Surrogate-model predictions for known or invented materials (not calculations)

Q: What does ML-r2SCAN with hybrid band edges give for a Si₀.₇Zr₀.₃O₁.₄₅N₀.₃₆/4H-SiC gate stack (remark: a learned potential made the glass; this method failed a lab check)?
A: The conduction band discontinuity (insulator relative to the semiconductor) is 1.54 eV.

Task: estimate the ML-r2SCAN+rVV10 result for Nb2IrSe2 in I4/mmm.
Answer: B0 72 GPa

Task: estimate the ML-r2SCAN result for Y₂₈Sc₃AlO₄₈ in No. 39.
Answer: mean linear CTE at room temperature 6.8 ppm/K

Q: What does ML-r2SCAN+rVV10 give for Ca₂GeWC₂O₁₀ in No. 70?
A: The formation enthalpy is -2.19 eV atom⁻¹.

Q: What does ML-r2SCAN+rVV10 give for the (01-15) facet of FrRbI₂ in No. 166?
A: The ionisation energy is 5.46 eV.

Task: estimate the ML-HSE06 result for Rb3Bi(O2)4 in I-42m.
Answer: ion-clamped dielectric constant 2.60

Q: What does ML-r2SCAN give for KBeCl₄ in No. 14?
A: The G-modulus is 4.21 GPa.

Q: What does ML-r2SCAN with hybrid band edges give for a P₂O₅/Si gate stack (remark: a learned potential made the glass; this method failed a lab check)?
A: The conduction band discontinuity (insulator relative to the semiconductor) is 3.93 eV.